A fitted model's guesses for materials that may not exist:

ML-r²SCAN gives CrAuS2 in R-3m a mean electron effective mass of 0.64 m_e.
ML-r2SCAN+rVV10 predicts that Li3AtBr2 in Cc has a mean electron effective mass of 0.35 m_e.
ML-r2SCAN+rVV10 gives Sc6Rb3Cs3N2O13 in P-4 a mean electron effective mass of 8.2 m_e.
ML-r2SCAN+U+rVV10 predicts that WNiMg2O6 in P21/c has a mean electron effective mass of 3.3 m_e.
ML-r2SCAN+rVV10 gives Rh2ZnSiS6 in Imm2 a mean electron effective mass of 0.71 m_e.
ML-r2SCAN+rVV10 predicts that HfRb2Se3 in C2/c has a mean electron effective mass of 1.02 m_e.
ML-r2SCAN+rVV10 gives Ba5Sb3SF9 in R-3m a mean electron effective mass of 0.50 m_e.
ML-r2SCAN+rVV10 predicts that AsHgI in C2/m has a mean electron effective mass of 0.256 m_e.
ML-r2SCAN+rVV10 predicts that AlSbO3 in P6322 has a mean electron effective mass of 0.83 m_e.
ML-r²SCAN gives NpY3Na3S8 in R-3m a mean electron effective mass of 3.9 m_e.
ML-r²SCAN gives K2Rb4Si3F18 in P-3m1 a mean electron effective mass of 0.56 m_e.
ML-r²SCAN predicts that BiEuNa3C3O11 in Cc has a mean electron effective mass of 4.2 m_e.
ML-r2SCAN+rVV10 gives ULiK2Se4 in P-1 a mean electron effective mass of 8.5 m_e.
ML-r²SCAN predicts that CaCTeO5 in Pbca has a mean electron effective mass of 1.99 m_e.
ML-HSE06 with spin-orbit coupling where it matters, over all directions gives In4ZnP4S in R3m a mean electron effective mass of 0.118 m_e.
ML-r2SCAN+U predicts that Mg3Si2O5Cl4 in P31m has a mean electron effective mass of 0.46 m_e.
ML-r²SCAN predicts that KNa3MoO5 in C2/m has a mean electron effective mass of 10.1 m_e.
ML-HSE06 with spin-orbit coupling where it matters, over all directions gives strontium orthostannate (Sr2SnO4) in Pbam a mean electron effective mass of 0.38 m_e.
ML-r²SCAN predicts that Tl4As3PPt2O14 in R3m has a mean electron effective mass of 0.88 m_e.
ML-r2SCAN+U+rVV10 predicts that Mo2NCl8 in P2/c has a mean electron effective mass of 15.9 m_e.
ML-r2SCAN+rVV10 predicts that CdCs3Br5 in Pnma has a mean electron effective mass of 0.47 m_e.
ML-r²SCAN predicts that GaAsO3 in Cm has a mean electron effective mass of 0.59 m_e.
ML-r²SCAN gives Al2GeO4(OH)2 in C2/c a mean electron effective mass of 0.44 m_e.
ML-r²SCAN predicts that InMg2CuS4 in Pmn21 has a mean electron effective mass of 0.243 m_e.
ML-r²SCAN predicts that MoLaN3 in R3c has a mean electron effective mass of 0.99 m_e.
ML-r2SCAN, without spin-orbit coupling, over all directions gives LiCs2PO4 in C2/c a mean electron effective mass of 0.46 m_e.
ML-r2SCAN+rVV10 gives RbScAlCl11 in Cmm2 a mean electron effective mass of 8.1 m_e.
ML-r²SCAN predicts that Bi2TiO7S in C2/c has a mean electron effective mass of 1.84 m_e.
ML-r²SCAN predicts that CrTmB4 in Pbam has a mean electron effective mass of 0.76 m_e.
ML-r2SCAN+rVV10 gives Sn2Li2Se3 in P21/c a mean electron effective mass of 0.39 m_e.
ML-r²SCAN predicts that MgSb4O8 in P1 has a mean electron effective mass of 1.16 m_e.
ML-r2SCAN+rVV10, without spin-orbit coupling, over all directions gives C22H30MnN12O8 in P-1 a mean electron effective mass of 8.0 m_e.